Estimates, from a fitted model

For each compound: ML-estimated volume per atom V₀ [Å³]; ML-estimated coefficient of thermal expansion [10⁻⁶/K]; ML-estimated bulk modulus [GPa]; ML-estimated hardness [GPa]
Sc<sub>5</sub>Ni<sub>2</sub>C<sub>7</sub> 11.05 9 180 15.2
CuCr1.85Ti0.15Se4 19.83 10 80 3.35
RuWO<sub>5</sub> 12.83 7.8 100 8.2
NCr2TbPd2 14.63 11 150 6.6
orthorhombic CuSi<sub>5</sub>H<sub>3</sub>BrN<sub>2</sub>O<sub>2</sub> (No. 26) 15.83 14 29 4.53
orthorhombic TlSc<sub>2</sub>Cs<sub>3</sub>Se<sub>5</sub> (No. 63) 33.1 21 25 1.46
Gd<sub>2</sub>Bi<sub>2</sub>SeO<sub>5</sub> 17.16 13 90 3.57
Mg2FeN2F (P21/m) 11.17 13 110 6.5
triclinic Sr<sub>4</sub>P<sub>4</sub>W<sub>2</sub>O<sub>23</sub> (No. 2) 13.49 12 72 4.58
Co<sub>0.25</sub>Fe<sub>0.75</sub>P 11.78 11 190 8.8
Ca<sub>0.9</sub>Sr<sub>0.1</sub>SiN<sub>2</sub> 12.48 6.9 140 13.1
SiH6C2Br3NO 15.79 30 9 1.11
CeSO 18.22 13 100 6.0
Er<sub>2</sub>P<sub>3</sub>H<sub>3</sub>O<sub>9</sub> 12.66 15 54 4.43
Sr6V4S11O5 21.0 15 43 2.74
Na3Gd3Te2O12 13.37 13 110 5.4